formula  functional  remark  work of separation W_sep [J/m2]
WB2(0001) (P63/mmc)/YSi2(103) (I41/amd) interface  ML-r2SCAN+rVV10  this method failed a lab check  3.83
SiO2(10-10) (P3221)/IrO2(101) (P42/mnm) interface  ML-r2SCAN+rVV10  this method failed a lab check  3.73
SrSiO3(11-1) (C2/c)/PbSb2O6(11-20) (P-31m) interface  ML-r2SCAN+rVV10  this method failed a lab check  1.14
CaS(100) (Fm-3m)/Ga2S3(010) (Cc) interface  ML-r2SCAN+rVV10  this method failed a lab check  0.60